Approximate values: calculated results with some random noise added.

Applied to the B-doped a-Ti₀.₅₀Si₀.₅₀/Si contact (sample 17, dopant on Si site 8 in the film, coordination 7 Ti + 3 Si), approximate r²SCAN (VASP, relaxed) gives the shift of the electron barrier as about -0.1 eV.
The short answer is that the approximate DFT (r2SCAN) binding energy (positive if they attract) (In_Si(-1) + H_i(+1) → In_Si–H_i(0)) for Hᵢ-In_{Si} in diamond cubic Si is about 0.9 eV.
In this work, the shift of the electron barrier for Ga for Ge in the film (site 6, with 3 Ti, 1 Ge and 2 Si as neighbours) at a contact of amorphous Ti0.33(Si,Ge)0.67 on Si0.5Ge0.5, sample 3 at the approximate HSE06+SOC level is about 0.04 eV.
The approximate hybrid DFT (HSE06) value of the energy relative to the main interface site (as an interstitial, in the interior of In0.5Al0.5As) for In₀.₅Al₀.₅As on In₀.₅Ga₀.₅As(001) with H incorporated interstitially at the interface (incorporated dose: 1.44x10^14 at/cm2) is 0.22 eV.
The table lists the approximate DFT (r2SCAN) free energy of segregation to grain boundaries for Cd in Mo at 500 K as about -1.09 eV.
Our approximate hybrid DFT (HSE06) estimate of the migration barrier (along [0 0 1]) for Pd hopping between interstitial positions in rutile TiO₂ (charge state +2) is 0.70 eV.
Result for a NaLuS₂(101̄1)/SrSiO₃(111̄) junction, approximate r²SCAN+rVV10 with HSE06 band edges level, valence offset (film less substrate): about 2.8 eV.
For C on O's site next to Mg on Si's site in α-quartz SiO2 (P3221), the approximate hybrid DFT (HSE06) transition level below conduction band (0/-1) is 2.8 eV.
The approximate HSE06+SOC value of the hole barrier from the first layer into the second for AlAs₀.₂₅P₀.₇₅/In₀.₃₇₅Al₀.₆₂₅P on a (001) GaAs substrate is about 0.2 eV.
Next is Mg_{Al}-C_{N} in wurtzite AlN (P6₃mc, #186) (remark: C_N–Mg_Al(+5) can rearrange into a lower defect; C_N–Mg_Al(+5) may not be converged; C_N–Mg_Al(+4) can rearrange into a lower defect; C_N–Mg_Al(+4) may not be converged), where approximate hybrid DFT (HSE06) puts the transition level above valence band (+5/+4) at about -0.1 eV.
For the segregation energy (from the interior of Ge) of F_i at the GaAs/Ge(001) heterointerface (incorporated dose: 1.55x10^14 at/cm2), approximate hybrid DFT (HSE06) yields about -0.51 eV.
The approximate DFT (r2SCAN) functional places the transition level above valence band (+1/-1) for B on Al's site next to Ge on Al's site in wurtzite AlN (P63mc) at 3.1 eV.
Next is vacancy-mediated Ti diffusion on the Zr sublattice in monoclinic ZrO₂ (charge state -4), where approximate hybrid DFT (HSE06) puts the top of the highest hop in which the guest moves at 2.34 eV.
For LaCu₂(0001) on a SrO₂(001) substrate (remark: this method failed a lab check: a barrier's change between two metals on one substrate), the hole barrier at the approximate r²SCAN+rVV10 with HSE06 band edges level of theory is 3.2 eV.
The approximate DFT (r2SCAN) prediction for the metastable transition level above valence band (+2/+1) of Cl on Te's site next to In on Cd's site in zinc-blende CdTe (F-43m) is about 0.7 eV.
According to approximate HSE06+SOC, the electron barrier from the first layer into the second for In₀.₈₇₅Al₀.₁₂₅As/In₀.₅₆₂₅Al₀.₃₇₅Ga₀.₀₆₂₅As₀.₇₅P₀.₂₅ on a (001) InP substrate equals 0.46 eV.
For the arsenic dopant replacing silicon at site 1 of atomic plane 3 (coordinated by 4 Si) at the interface between silicon and amorphous Ti₀.₃₃Si₀.₆₇, sample 2, the segregation energy from the bulk at the approximate HSE06+SOC level of theory is about -0.70 eV.
